Learned estimates of DFT results for known or invented materials

- a-Ti0.6Ca0.4O1.6 gate dielectric on ML MoSe2: ML-r2SCAN with hybrid band edges (remark: a learned potential made the glass; this method failed a lab check) conduction-band offset ΔEc (Ti0.6Ca0.4O1.6 relative to MoSe2) 1.6 eV
- rhombohedral Co2SrS4 (space group R-3), (01-15) surface plane, from the bulk band edges: ML-r²SCAN ionization potential (IP) 5.1 eV
- orthorhombic Ho2SbO2 (space group Cmce): ML-r2SCAN+rVV10 (remark: 4f levels left out) estimated energy gap 0.0 eV
- monoclinic SiSe2O6 (space group P21), (100) surface plane: ML-r2SCAN+rVV10 ionization potential (IP) 8.2 eV
- tetragonal trinickel silicide (space group I4/mmm): ML-r²SCAN modulus of rigidity (G) 88 GPa
- cubic RhLiS2 (space group Fd-3m): ML-r2SCAN+rVV10 modulus of rigidity (G) 43 GPa
- film of hexagonal NbN(10-10) on hexagonal Ru(10-11), fit 4: ML-r2SCAN+rVV10 (remark: this method failed a lab check) work of separation (WoS) 3.7 J m⁻²
- YLuScBiO6 (space group P6422), Y migration by the vacancy mechanism, charge: 3, path: the easiest: ML-HSE06 on a learned potential's paths migration energy 2.6 eV
- Rb11Ti24N36 (space group P-31m), (10-10) surface: ML-r²SCAN surface energy γ 1.0 J m⁻²
- Cs2Ni2W3O12 (space group C2/m), Ni and W on each other's sites, charge: 0: ML-r2SCAN+U swap energy ΔE_swap for two nearby atoms 3.8 eV
- tetragonal CuHfFe2 (space group P4/mmm), (211) surface plane: ML-r²SCAN work function Φ 4.0 eV
- tetragonal Pd2Al3Y15Ca10 (space group P-4), (112) surface plane: ML-r²SCAN surface energy γ 0.8 J m⁻²
- triclinic Al4Ti4Mg4YPr3O24 (space group P1): ML-HSE06 (remark: 4f levels left out) estimated energy gap 4.7 eV
- tetragonal Cd4V (space group I4/mmm), (001) surface plane: ML-r²SCAN work function Φ 3.8 eV
- a-Hf0.6Sr0.4O1.6 gate dielectric on GaN: ML-r2SCAN with hybrid band edges (remark: a learned potential made the glass; this method failed a lab check) conduction-band offset ΔEc (Hf0.6Sr0.4O1.6 relative to GaN) 1.9 eV
- InP/ZnSe0.75Te0.25 heterojunction (substrate: ZnS0.25Te0.75(001)): ML-HSE06 + SOC (remark: this method failed a lab check) VBO (InP relative to ZnSe0.75Te0.25) 0.0 eV